Q: What does ML-r2SCAN+rVV10 give for Fm-3m Mg2Ge(110) on Fm-3m SrO(100), fit 2 (remark: this method failed a lab check)?
A: The separation work is 0.73 J/m^2.

Q: What does ML-DFT-r2SCAN give for the (001) surface of CeWC2 (space group Pnma)?
A: The surface energy is 1.91 J/m^2.

Task: estimate the ML-DFT-r2SCAN result for a dilute Nb solute in Ca (space group Im-3m).
Answer: heat of solution with respect to the pure elemental solute 1.55 eV

Q: What does ML-HSE06+SOC give for the InxGa1−xP (x = 0.25)/AlxGa1−xP (x = 0.125) interface on a (110) ZnS substrate (remark: this method failed a lab check)?
A: The valence band discontinuity ΔE_v (positive if higher in In0.25Ga0.75P) is 0.23 eV.